Lu5Si3/diamond (100) metal-semiconductor junction
functional: ML-r2SCAN with HSE06 band edges
remark: this method failed a lab check
electron barrier height: 4.20 eV

Ba2ZrSiPoO8 in P1
functional: ML-r²SCAN
compression modulus: 74 GPa

Ta4Mn5S5O10 in P-3
functional: ML-r²SCAN
compression modulus: 100 GPa

tetragonal RbTl2VSe4 in I-42m, (101) facet, from the bulk band edges
functional: ML-HSE06
valence band maximum below the vacuum level: 4.88 eV

tetragonal PmNbO4 in I4_1/amd, (101) facet
functional: ML-r2SCAN+rVV10
remark: 4f levels left out
valence band maximum below the vacuum level: 6.00 eV

LaGa2/cadmium selenide (10-10) metal-semiconductor junction
functional: ML-r2SCAN with HSE06 band edges
remark: this method failed a lab check
electron barrier height: -0.41 eV

C16H14S4 in P21/c
functional: ML-HSE06+D3
enthalpy of formation: 0.04 eV per atom

Y5Se6 in Imm2
functional: ML-r²SCAN
compression modulus: 67 GPa